ML-r2SCAN+U predicts that Ni$_{3}$Mn$_{2}$Pu$_{4}$Ba$_{3}$O$_{18}$ [P321] has a compression modulus of 132 GPa.
ML-HSE06 predicts that SnAgScS$_{3}$ [C2/m] has an estimated band gap of 1.18 eV.
ML-RPBE gives a GaZnSr$_{3}$(0 1 0) slab [Cmcm] a S adsorption energy (RPBE) of -2.68 eV.
ML-r2SCAN+rVV10 gives Y$_{3}$TaO$_{7}$(100) covered by AlN(11$\bar{2}$0), lattice match 2 (remark: this method failed a lab check) a work of separation of 1.50 J/m².
ML-r2SCAN+rVV10 gives Mo$_{6}$InTe$_{6}$ [P3m1] a compression modulus of 37.8 GPa.
ML-r2SCAN+rVV10 gives melt-quenched amorphous As$_{38}$Se$_{31}$Fe$_{31}$ (remark: a learned potential made the glass) an energy of formation ΔE$_{f}$ of -0.15 eV per atom.
ML-r2SCAN, quasi-harmonic to first order predicts that PtAlTiZr [C2/c] has a mean linear thermal expansion coefficient at 300 K from r2SCAN of 8.1 ppm/K.
ML-r2SCAN predicts that a PdZn/N-terminated diamond(110) stack has an interfacial energy γ of 5.07 J/m².